Surrogate-model predictions

Compound & System & Functional & Migration enthalpy [eV] \\
\hline
SiC & Mn_C bound to a nearest-neighbour C vacancy [-1], 3C & estimated HSE06 & 4.83 \\